Estimated by a model fitted to DFT

surrogate r²SCAN+rVV10 run on ScS(100) [Fm3̄m] on ZrO₂(100) [Pca2₁] (remark: this method failed a lab check: work of separation) finished: work of separation = 1.8 J m⁻²
surrogate r²SCAN+rVV10 run on Fe₃Al₂Si₄(001) [Cmcm] on CuSbS₂(001) [Pnma] (remark: this method failed a lab check: work of separation) finished: work of separation = 1.9 J m⁻²
surrogate r²SCAN+rVV10 run on I4/mmm VNi3(101) on P63/mmc Ru(0001) finished: work of separation = 5.3 J m⁻²
surrogate r²SCAN+rVV10 run on Nb₃B₂(110) [P4/mbm] on Ga₂O₃(0001) [R3̄c] (remark: this method failed a lab check: work of separation) finished: work of separation = 2.7 J m⁻²
surrogate r²SCAN+rVV10 run on TbMg(110) [Pm3̄m] on VNi₃(101) [I4/mmm] finished: work of separation = 3.6 J m⁻²
surrogate r²SCAN+rVV10 run on Pm-3m ZrRh3(100) on I-42d CuAlS2(110) (remark: this method failed a lab check: work of separation) finished: work of separation = 2.1 J m⁻²
surrogate r²SCAN+rVV10 run on Pbam Ti9Se2(010) on Pnma TiSi(001) finished: work of separation = 3.3 J m⁻²
surrogate r²SCAN+rVV10 run on PbCl₂(100) [Pnma] on MgO(100) [Fm3̄m] finished: work of separation = 0.3 J m⁻²
surrogate r²SCAN+rVV10 run on ThN(100) [Fm3̄m] on AgCuS(010) [Cmcm] (remark: this method failed a lab check: work of separation) finished: work of separation = 1.8 J m⁻²
surrogate r²SCAN+rVV10 run on La₂Hf₂O₇(110) [Fd3̄m] on BeSe(110) [F4̄3m] finished: work of separation = 1.1 J m⁻²
surrogate r²SCAN+rVV10 run on P63/mmc Ti3SiC2(0001) on P4/mmm FePt(001) finished: work of separation = 5.8 J m⁻²
surrogate r²SCAN+rVV10 run on Cu(110) [Fm3̄m] on CaSb₂O₆(112̄0) [P3̄1m] (remark: this method failed a lab check: work of separation) finished: work of separation = 1.7 J m⁻²
surrogate r²SCAN+rVV10 run on MoP(101̄0) [P6̄m2] on GeO₂(101̄1) [P3₁21] (remark: this method failed a lab check: work of separation) finished: work of separation = 1.3 J m⁻²
surrogate r²SCAN+rVV10 run on MoO₂(100) [P4₂/mnm] on As₂Te₃(001) [C2/m] (remark: this method failed a lab check: work of separation) finished: work of separation = 0.3 J m⁻²
surrogate r²SCAN+rVV10 run on Pt(100) [Fm3̄m] on Y₂C₃(100) [I4̄3d] finished: work of separation = 3.9 J m⁻²
surrogate r²SCAN+rVV10 run on I41/amd YVO4(100) on P21/c NdCuS2(001) finished: work of separation = 0.8 J m⁻²
surrogate r²SCAN+rVV10 run on BeO(112̄0) [P6₃mc] on BP(100) [F4̄3m] finished: work of separation = 1.5 J m⁻²
surrogate r²SCAN+rVV10 run on NbAs(101) [I4₁md] on ZrTe₅(021) [Cmcm] finished: work of separation = 1.5 J m⁻²
surrogate r²SCAN+rVV10 run on SrHfO₃(010) [Pnma] on Al₂O₃(100) [C2/m] finished: work of separation = 2.1 J m⁻²
surrogate r²SCAN+rVV10 run on SrHg(100) [Pm3̄m] on YMg(111) [Pm3̄m] finished: work of separation = 2.2 J m⁻²
surrogate r²SCAN+rVV10 run on PtSn₂(111) [Fm3̄m] on Sb₂Te₂Se(0001) [R3̄m] (remark: this method failed a lab check: work of separation) finished: work of separation = 0.4 J m⁻²
surrogate r²SCAN+rVV10 run on ZnCr₂O₄(100) [Fd3̄m] on CoCr₂O₄(100) [Fd3̄m] finished: work of separation = 4.7 J m⁻²
surrogate r²SCAN+rVV10 run on Ca₄Bi₂O(001) [I4/mmm] on CaS(100) [Fm3̄m] finished: work of separation = 0.5 J m⁻²
surrogate r²SCAN+rVV10 run on AuSn(0001) [P6₃/mmc] on ZrTe(112̄0) [P6̄m2] finished: work of separation = 1.9 J m⁻²
surrogate r²SCAN+rVV10 run on BaAg₂(011) [Imma] on Na(111) [Im3̄m] finished: work of separation = 0.6 J m⁻²
surrogate r²SCAN+rVV10 run on AlF₃(112̄0) [R3̄c] on GeO₂(011̄1) [P3₁21] finished: work of separation = 1.3 J m⁻²
surrogate r²SCAN+rVV10 run on MgAl₂Se₄(0001) [R3̄m] on RaF₂(111) [Fm3̄m] finished: work of separation = 0.6 J m⁻²
surrogate r²SCAN+rVV10 run on NbIr₃(111) [Pm3̄m] on RuB₂(001) [Pmmn] finished: work of separation = 4.3 J m⁻²
surrogate r²SCAN+rVV10 run on Cmcm NiB(110) on I4/mmm Pt2Si(112) finished: work of separation = 3.1 J m⁻²
surrogate r²SCAN+rVV10 run on Au(100) [Fm3̄m] on Mo₂B(101) [I4/mcm] finished: work of separation = 3.5 J m⁻²
surrogate r²SCAN+rVV10 run on AuZn(100) [Pm3̄m] on BaF₂(110) [Fm3̄m] (remark: this method failed a lab check: work of separation) finished: work of separation = 0.6 J m⁻²
surrogate r²SCAN+rVV10 run on molybdenum disilicide-structured MoSi₂(110)–Nb(110) interface (remark: this method has passed no lab check, and failed one on pairs that react) finished: work of separation = 4.4 J m⁻²